Estimated by a model fitted to DFT

| Compound | Theory | Remark | Result |
|---|---|---|---|
| film of YZn (110) [Pm$\bar{3}$m] on V (110) [Im$\bar{3}$m] | surrogate r2SCAN+rVV10 | - | work of separation per unit area 3.17 J m⁻² |
| film of NbGe$_2$ (10$\bar{1}$1) [P6$_2$22] on Li$_2$S (111) [Fm$\bar{3}$m] | surrogate r2SCAN+rVV10 | this method failed a lab check: work of separation | work of separation per unit area 0.62 J m⁻² |
| Pnma Cr3C2(100) on Fm-3m TbTe(100) | surrogate r2SCAN+rVV10 | - | work of separation per unit area 2.12 J m⁻² |
| film of ScGe (010) [Cmcm] on CuAl (001) [C2/m] | surrogate r2SCAN+rVV10 | - | work of separation per unit area 2.43 J m⁻² |
| Pm-3n Nb3Pt(100) on P2/c Lu2WO6(101) | surrogate r2SCAN+rVV10 | this method failed a lab check: work of separation | work of separation per unit area 2.63 J m⁻² |
| film of SrCaSn (001) [Pnma] on NaMgAs (001) [P4/nmm] | surrogate r2SCAN+rVV10 | - | work of separation per unit area 0.65 J m⁻² |
| film of Au (111) [Fm$\bar{3}$m] on ScGe$_2$ (021) [Cmcm] | surrogate r2SCAN+rVV10 | - | work of separation per unit area 2.08 J m⁻² |
| film of CsPbCl$_3$ (100) [Pm$\bar{3}$m] on CaCN$_2$ (11$\bar{2}$0) [R$\bar{3}$m] | surrogate r2SCAN+rVV10 | - | work of separation per unit area 0.78 J m⁻² |
| film of NaInSe$_2$ (10$\bar{1}$4) [R$\bar{3}$m] on Sr$_3$Ti$_2$O$_7$ (001) [I4/mmm] | surrogate r2SCAN+rVV10 | - | work of separation per unit area 0.45 J m⁻² |
| film of Ni$_2$Si (100) [Pnma] on NiSb$_2$ (010) [Pnnm] | surrogate r2SCAN+rVV10 | - | work of separation per unit area 2.05 J m⁻² |
| film of NbIr (110) [P4/mmm] on SrTiO$_3$ (100) [Pm$\bar{3}$m] | surrogate r2SCAN+rVV10 | this method failed a lab check: work of separation | work of separation per unit area 2.98 J m⁻² |
| film of ZrS (001) [P4/nmm] on BaO (100) [Fm$\bar{3}$m] | surrogate r2SCAN+rVV10 | this method failed a lab check: work of separation | work of separation per unit area 0.53 J m⁻² |
| Pd (111) on an Al-terminated 312 MAX-structured Ti$_3$AlC$_2$ (0001) substrate | surrogate r2SCAN+rVV10 | this method has passed no lab check, and failed one on pairs that react | interface separation energy 4.67 J m⁻² |
| film of Nb$_3$Au (110) [Pm$\bar{3}$n] on Ag$_2$ZnSnS$_4$ (001) [I$\bar{4}$2m] | surrogate r2SCAN+rVV10 | this method failed a lab check: work of separation | work of separation per unit area 2.81 J m⁻² |
| film of InGaSb$_2$ (100) [P$\bar{4}$m2] [zincblende (110)] on RbNdSe$_2$ (10$\bar{1}$4) [R$\bar{3}$m] | surrogate r2SCAN+rVV10 | - | work of separation per unit area 0.42 J m⁻² |
| Rh (111) on a Zr-terminated aluminium diboride-structured ZrB$_2$ (0001) substrate | surrogate r2SCAN+rVV10 | this method has passed no lab check, and failed one on pairs that react | interface separation energy 5.75 J m⁻² |